Machine-learning estimates, not calculations

When Ca on Zn's site next to Ca on Zn's site in zinc-blende ZnS is calculated with ML-predicted HSE06, the complex binding energy with E_F at the valence band's top is -0.07 eV. We ran surrogate HSE06 on Ga on O's site next to P on Si's site in hafnon, HfSiO4 and found that its binding energy (positive if they attract) (Ga_O(-1) + P_Si(+1) → Ga_O–P_Si(0)) is 1.6 eV.